1. K(110) in contact with ruthenium diboride-type RuB$_{2}$(110): ML-r2SCAN+rVV10 (remark: this method failed a lab check) reversible work per unit area to separate the interface into two free surfaces 1.47 J m⁻²
2. Cu$_{3}$Au(111) in contact with bixbyite-type Sc$_{2}$O$_{3}$(110): ML-r2SCAN+rVV10 (remark: this method failed a lab check) reversible work per unit area to separate the interface into two free surfaces 1.02 J m⁻²
3. CuPd(110) on ZrN(110) (rock salt structure): ML-r2SCAN+rVV10 (remark: this method failed a lab check) reversible work per unit area to separate the interface into two free surfaces 3.33 J m⁻²
4. Ag(111) in contact with Ca-terminated orthorhombic perovskite-type CaTiO$_{3}$(010): ML-r2SCAN+rVV10 (remark: this method failed a lab check) reversible work per unit area to separate the interface into two free surfaces 0.73 J m⁻²
5. Ba(110) in contact with TiO2-terminated cubic perovskite-type SrTiO$_{3}$(001): ML-r2SCAN+rVV10 (remark: this method failed a lab check) reversible work per unit area to separate the interface into two free surfaces 2.07 J m⁻²
6. Al$_{3}$Sc(111) in contact with cuprite-type Cu$_{2}$O(111): ML-r2SCAN+rVV10 (remark: this method failed a lab check) reversible work per unit area to separate the interface into two free surfaces 2.49 J m⁻²
7. Ru(0001) in contact with SiC(11−20) (4H type): ML-r2SCAN+rVV10 (remark: this method failed a lab check) reversible work per unit area to separate the interface into two free surfaces 3.60 J m⁻²
8. Ag(111) in contact with rock salt-type LiCl(001): ML-r2SCAN+rVV10 (remark: this method failed a lab check) reversible work per unit area to separate the interface into two free surfaces 0.36 J m⁻²